Ba2Sr11MoO16 has a room-temperature ML-estimated band gap of 3.75 electronvolts. SnCl4 has a room-temperature ML-estimated bulk modulus of 8 gigapascals. Ca₃Mo₂O₇ has a room-temperature ML-estimated coefficient of thermal expansion of 9.9 10⁻⁶/K. V₂In₀.₃₁Sn₀.₆₉C has a room-temperature ML-estimated coefficient of thermal expansion of 8.8 10⁻⁶/K. La2MnNiO6Pb0.02Ba0.08 [P21/c] has a room-temperature ML-estimated highest optical phonon frequency of 654 wavenumbers. HCI₂ has a room-temperature ML-estimated melting point of 380 K. TaSbCr2O8 has a room-temperature ML-estimated modulus of rigidity of 111 GPa. Nd2InSe2ClO5 has a room-temperature ML-estimated band gap of 3.72 electronvolts.